Learned estimates of DFT results for possibly hypothetical materials.

IrOs2Te6(001) surface [#61] by ML-r²SCAN => electron work function 4.76 eV
In0.125Al0.4375Ga0.4375As/AlP heterojunction (substrate: AlAs(001)) by ML-HSE06 + SOC (remark: this method failed a lab check) => valence band offset (first layer relative to the second layer) 0.69 eV
BaAgAsS3 [#198] by ML-r2SCAN+rVV10 => estimated band gap 2.59 eV
Fd-3m La2Hf2O7(110) on Pnma YScO3(001) by ML-r2SCAN+rVV10 with HSE06 band edges => valence band offset (film relative to the substrate) -0.16 eV
YAgCdF6 [#102] by ML-r²SCAN => effective hole mass 7.0 m₀
ZrB12(100)/Ag2ZnSiS4(010) by ML-r2SCAN+rVV10 with HSE06 band edges (remark: this method failed a lab check) => Schottky barrier height for electrons 1.24 eV
Sb(0001) on MgO(001) (rock salt structure) by ML-r2SCAN+rVV10 with HSE06 band edges => Schottky barrier height for electrons 4.48 eV
Ta4GeBi [P4/nmm], (210) surface by ML-r2SCAN+rVV10 => specific surface energy 1.31 J/m²
Tl(0001) coating on bixbyite-structured Y2O3(110) by ML-r2SCAN+rVV10 with HSE06 band edges => Schottky barrier height for electrons 2.30 eV
La2SnBr2 bilayer by ML-r2SCAN+rVV10 (remark: this method failed a lab check) => energy per unit area required to separate the layers 0.221 J/m²
CsSr3Bi2B3Se11 [#173] by ML-r²SCAN => estimated band gap 2.02 eV
Pt2SbTe2 bilayer by ML-r2SCAN+rVV10 (remark: this method failed a lab check) => energy per unit area required to separate the layers 0.559 J/m²
P63/mmc NbSe2(0001) on Fm-3m RbCl(110) by ML-r2SCAN+rVV10 with HSE06 band edges (remark: this method failed a lab check) => Schottky barrier height for electrons 4.68 eV
Fe9Mn7 [#40] by ML-r2SCAN, quasi-harmonic to first order => mean linear thermal expansion coefficient at 300 K from r2SCAN 13.7 ppm/K
AlRh [Pmma], (001) surface by ML-r²SCAN => r2SCAN-calculated hydrogen adsorption energy ΔE_H -0.37 eV
Rh2GeS5 [#2] by ML-r²SCAN => static relative permittivity 13.8
RhSbAs [#14], point defect Mo_As by ML-r2SCAN with HSE06 band edges (remark: further charges may be stable) => (0/+1) donor level above the valence band 0.18 eV
PbMnO(LaO3) [#2] by ML-r2SCAN+U (remark: without LO-TO splitting) => maximum zone-center phonon frequency (no LO-TO splitting) 658 1/cm
amorphous Ge35Se31Si15Te19 by an ML model of a learned potential => mass per unit volume 4.38 g/cc
NaTaCl6 bilayer by ML-r2SCAN+rVV10 (remark: this method failed a lab check) => energy per unit area required to separate the layers 0.217 J/m²
amorphous Ga73Ge3S7Sb17 by ML-r2SCAN+D3 (remark: a learned potential made the glass) => energy of formation (E_form) -0.30 eV atom⁻¹
Ba4La5Hf8Tl3O30 [#1] by ML-r²SCAN => effective hole mass 2.68 m₀
CdBeTe2 [#160], point defect Cd_i by ML-r2SCAN+rVV10 with HSE06 band edges (remark: further charges may be stable) => (0/+1) donor level above the valence band 1.11 eV
Ag2CdGeS4 [#82] by ML-r2SCAN+rVV10 (remark: without LO-TO splitting) => maximum zone-center phonon frequency (no LO-TO splitting) 376 1/cm
amorphous Al0.52Sc0.33Mg0.15O1.425 by ML-r²SCAN (remark: a learned potential made the glass) => energy of formation (E_form) -3.26 eV atom⁻¹
P3121 BeF2(10-10) on P-3m1 ZrS2(0001) by ML-r2SCAN+rVV10 with HSE06 band edges => valence band offset (film relative to the substrate) -5.31 eV
amorphous Al2O3–crystalline Ni3Ti interface, with 2 interfacial O atoms per nm² by ML-r²SCAN (remark: a learned potential made the glass; this method failed a lab check) => effective workfunction Φ_eff 4.35 eV
G-phase MnAl12, Al diffusing interstitially, path: the easiest by ML-r2SCAN on a learned potential's paths => migration barrier 0.51 eV
CrNi8Zn3Pt3 [#47], point defect Va_Pt⁰, platinum chemical potential at its upper limit by ML-r²SCAN => formation energy 2.01 eV
CaThTa2O8 [#5] by ML-r2SCAN, quasi-harmonic to first order => mean linear thermal expansion coefficient at 300 K from r2SCAN 9.9 ppm/K
amorphous Al70Ti15Si15 oxide by ML-r²SCAN (remark: a learned potential made the glass) => static relative permittivity 9.4
amorphous SiO2/HfO2 with a mixed-oxide dipole layer (75% W, 25% Ag) by ML-r²SCAN (remark: a learned potential made the glass; this method failed a lab check; the HfO2 is largely crystalline) => V_th shift -0.519 V